| Compound | Symmetry | Case | Functional | Defect formation energy [eV] |
|---|---|---|---|---|
| rhombohedral K3Y3NpSe8 | R-3m, No. 166 | neutral yttrium vacancy defect (VY), Y-rich | ML-r2SCAN+rVV10 | 8.49 |
| Sr24Hf2Ta3Si22N | P-3m1 | neutral Sr vacancy, Sr-rich | ML-r²SCAN | 1.38 |
| rhombohedral Rb12PaO7 | R-3, No. 148 | neutral oxygen vacancy defect (VO), O-rich | ML-r²SCAN | 4.85 |
| hexagonal Y9Mo4Ni | P6_3/mmc, No. 194 | neutral molybdenum vacancy defect (VMo), Mo-rich | ML-r²SCAN | 1.71 |
| LaTa2Ge2 | Cm | neutral Ge vacancy, Ge-rich | ML-r²SCAN | 3.32 |
| HfTiP2 | R-3m | neutral P vacancy, P-rich | ML-r²SCAN | 3.38 |
| hexagonal U2InSe | P6_3/mmc, No. 194 | neutral indium vacancy defect (VIn), In-rich | ML-r²SCAN | 2.00 |
| GdIrIn | P-62m | neutral In vacancy, In-rich | ML-r²SCAN | 2.30 |
| hexagonal BaSnSb2S6 | P6_3/mmc, No. 194 | neutral sulfur vacancy defect (VS), S-rich | ML-r2SCAN+rVV10 | 1.10 |
| Y3RuSe2 | Immm | neutral Ru vacancy, Ru-rich | ML-r²SCAN | 0.55 |
| Mn8GeSi7N16 | P-4 | neutral N vacancy, N-rich | ML-r²SCAN | 2.96 |
| LaScCu2Te2Se2 | I-4 | neutral La vacancy, La-rich | ML-r²SCAN | 6.20 |